Ba3SrSb2O9 in P63/m by ML-HSE06 → estimated E_gap with SO coupling 5.1 eV
Tl2CrBr4 in I4/mmm by ML-r²SCAN+U+rVV10 → estimated E_gap with SO coupling 0.1 eV
TlTiCl3 in P-1 by ML-r²SCAN+U+rVV10 → estimated E_gap with SO coupling 1.9 eV
FeTi2F11 in Ibam by ML-HSE06 → estimated E_gap with SO coupling 4.8 eV
La2Pt2In in P4/mbm by ML-r2SCAN → estimated E_gap with SO coupling 0.0 eV
Cs4AuBr3 in P6122 by ML-r²SCAN+rVV10 → estimated E_gap with SO coupling 3.5 eV
Pd9Al2Bi in P4/mmm by ML-r2SCAN → estimated E_gap with SO coupling 0.0 eV
Na3LiCd2Bi2O in Immm by ML-HSE06 → estimated E_gap with SO coupling 0.0 eV
K3BiO3 in I-43m by ML-HSE06 → estimated E_gap with SO coupling 4.1 eV
KNa2Tl3Cl6 in C2/m by ML-r²SCAN+rVV10 → estimated E_gap with SO coupling 3.4 eV
K2VOBr5 in Cm by ML-HSE06 → estimated E_gap with SO coupling 1.7 eV
Sr4Zr4SiNi2P in P4/mcc by ML-r2SCAN → estimated E_gap with SO coupling 0.0 eV
Ag6ZnSn in P-6m2 by ML-r2SCAN → estimated E_gap with SO coupling 0.0 eV
Hf7ScPt64 in R3 by ML-r2SCAN → estimated E_gap with SO coupling 0.0 eV
Ca3RuZr3 in C2/m by ML-r2SCAN → estimated E_gap with SO coupling 0.0 eV
CsRhSe2 in P63/mmc by ML-HSE06 → estimated E_gap with SO coupling 1.6 eV